* SrLa2Co3O9 (I-4): ML-hybrid DFT (HSE06) predicted electronic band gap 0.00 eV
* GdYH2O2 (I-42d): ML-DD-RSH-CAM with spin-orbit coupling predicted electronic band gap 5.80 eV
* Pd2Mg2Sb (R3m): ML-HSE06+D3 predicted electronic band gap 0.00 eV
* TlMn2CdCl8 (P2/m): ML-hybrid DFT (HSE06) predicted electronic band gap 0.38 eV
* Sr2PbO4 (Cmce): ML-hybrid DFT (HSE06) predicted electronic band gap 2.78 eV
* Cs2BaTi2C4Se2O18 (P-1): ML-hybrid DFT (HSE06) predicted electronic band gap 4.05 eV
* AuSb4InS8 (F-43m): ML-hybrid DFT (HSE06) predicted electronic band gap 0.97 eV
* La2Y2Zn3Cu3As8 (Amm2): ML-hybrid DFT (HSE06) predicted electronic band gap 0.00 eV
* KFe(TeO4)2 (C2/m): ML-hybrid DFT (HSE06) predicted electronic band gap 3.28 eV
* Zr3Sc3TaVSe16 (P4mm): ML-hybrid DFT (HSE06) predicted electronic band gap 0.00 eV
* Cs2Ba3W3Re2O20 (I41/a): ML-hybrid DFT (HSE06) predicted electronic band gap 4.92 eV
* Pb4Bi2Se7 (R-3m): ML-hybrid DFT (HSE06) predicted electronic band gap 0.71 eV
* C20H14FNO2 (P-1): ML-hybrid DFT (HSE06) predicted electronic band gap 3.28 eV
* RaAg2GeS4 (I-42m): an ML model of an optimally tuned hybrid with spin-orbit coupling predicted electronic band gap 2.14 eV
* barium triselenide (P-421m): ML-hybrid DFT (HSE06) predicted electronic band gap 1.91 eV
* Ag2GaTe3 (Cc): ML-hybrid DFT (HSE06) predicted electronic band gap 0.00 eV
* RbLi2La3Se6 (C2/m): ML-hybrid DFT (HSE06) predicted electronic band gap 2.61 eV
* MgZrSe3 (P21/m): ML-hybrid DFT (HSE06) predicted electronic band gap 1.22 eV
* La2HfAg3TeN3O10 (P4/mmm): ML-DD-r2SCANH with spin-orbit coupling predicted electronic band gap 2.19 eV
* HfO2(ClO3) (Imm2): ML-hybrid DFT (HSE06) predicted electronic band gap 3.83 eV
* CsLuZnF6 (Pnma): ML-PBE0 predicted electronic band gap 8.15 eV
* RbBeF3 (P212121): ML-hybrid DFT (HSE06) predicted electronic band gap 9.42 eV
* Be3MoSe6 (P21/c): ML-G0W0 with spin-orbit coupling predicted electronic band gap 1.35 eV
* Ge2SnSe6 (Ibam): ML-hybrid DFT (HSE06) predicted electronic band gap 1.87 eV
* Cs2Cd2Te3 (P212121): ML-evGW0 predicted electronic band gap 2.78 eV
* Li5InTe3 (R-3m): ML-hybrid DFT (HSE06) predicted electronic band gap 1.32 eV
* BaHf(NO4)2 (P-3m1): ML-G0W0 with spin-orbit coupling predicted electronic band gap 6.93 eV
* Cs2Ra2CaO4 (R3m): ML-hybrid DFT (HSE06) predicted electronic band gap 2.68 eV
* CsLiGa2S2Cl4 (P31): ML-hybrid DFT (HSE06) predicted electronic band gap 4.48 eV
* Cu3TaTeS3 (R3m): ML-DD-r2SCANH with spin-orbit coupling predicted electronic band gap 2.57 eV
* C6H6KNaO7 (P-1): ML-hybrid DFT (HSE06) predicted electronic band gap 6.24 eV
* CsNaTl2O2 (Cm): ML-hybrid DFT (HSE06) predicted electronic band gap 2.11 eV